SnAu2Ca (#225) was studied in ML-r2SCAN meta-GGA, where its plasma frequency equals 6.53 eV.